In2Hf2O7 (space group C2/m) / ML-HSE06, on the structure from r2SCAN / HSE06 electronic dielectric constant 3.48
FeO$_{3}$Sb (space group Pnma, no. 62) / ML-r2SCAN+U and HSE06 / clamped-ion dielectric permittivity ε(∞) 6.71
Ge$_{2}$O$_{6}$Ta (space group C2/c, no. 15) / ML-HSE / clamped-ion dielectric permittivity ε(∞) 3.50
Bi10O12(SO4)3 (space group C2) / ML-HSE / clamped-ion dielectric permittivity ε(∞) 4.34
AgAuF$_{2}$ (space group R$\bar{3}$m, no. 166) / ML-HSEsol / clamped-ion dielectric permittivity ε(∞) 3.88
O$_{6}$RhSnTa (space group P4$_{2}$nm, no. 102) / ML-HSE / clamped-ion dielectric permittivity ε(∞) 5.11
CsSe$_{3}$Sn (space group P$\bar{1}$, no. 2) / ML-r2SCAN and r2SCAN+rVV10 / clamped-ion dielectric permittivity ε(∞) 5.59
F$_{14}$Ni$_{3}$Sr$_{4}$ (space group P$\bar{6}$2m, no. 189) / ML-r²SCAN / clamped-ion dielectric permittivity ε(∞) 2.42
CdS$_{2}$Zn (space group Cm, no. 8) / ML-HSE06, on the structure from r2SCAN / HSE06 electronic dielectric constant 5.16
AlIO$_{4}$S (space group P1, no. 1) / ML-r2SCAN+U and HSE06 / clamped-ion dielectric permittivity ε(∞) 2.86
FFe$_{2}$O$_{4}$Y (space group P4/mmm, no. 123) / ML-r²SCAN / clamped-ion dielectric permittivity ε(∞) 5.22
AlH$_{4}$K (space group I4$_{1}$/a, no. 88) / ML-r²SCAN / clamped-ion dielectric permittivity ε(∞) 2.67
MgMn$_{2}$Te$_{5}$Zn$_{2}$ (space group I$\bar{4}$m2, no. 119) / ML-r²SCAN / high-frequency dielectric constant ε$_{∞}$ (r2SCAN) 6.63
B$_{4}$Li$_{6}$O$_{10}$Zn (space group P2$_{1}$/m, no. 11) / ML-HSE / clamped-ion dielectric permittivity ε(∞) 2.49
BGaO$_{4}$Sn (space group Pnma, no. 62) / ML-r²SCAN / high-frequency dielectric constant ε$_{∞}$ (r2SCAN) 4.13
BiBrO$_{2}$Sn (space group Cmcm, no. 63) / ML-PBE0 / clamped-ion dielectric permittivity ε(∞) 5.55
BiYO4 (space group P-1) / ML-r2SCANh / clamped-ion dielectric permittivity ε(∞) 4.70
Na2GeAs2 (space group Ibam) / ML-HSE / clamped-ion dielectric permittivity ε(∞) 7.45
KNaO$_{6}$SiU (space group P4$_{2}$/m, no. 84) / ML-HSE / clamped-ion dielectric permittivity ε(∞) 2.88
La$_{7}$O$_{8}$Te$_{4}$Y (space group P$\bar{1}$, no. 2) / ML-r²SCAN / clamped-ion dielectric permittivity ε(∞) 6.10
AsFMgSr (space group P4/nmm, no. 129) / ML-r²SCAN / high-frequency dielectric constant ε$_{∞}$ (r2SCAN) 5.49
BaO$_{39}$Si$_{10}$W$_{6}$ (space group P2, no. 3) / ML-PBE0 / clamped-ion dielectric permittivity ε(∞) 3.03
AlInK$_{4}$Na$_{2}$O$_{6}$ (space group P6$_{3}$/mmc, no. 194) / ML-r²SCAN / clamped-ion dielectric permittivity ε(∞) 2.86
BaGe2O2N2 (space group Cmc21) / ML-HSE / clamped-ion dielectric permittivity ε(∞) 3.77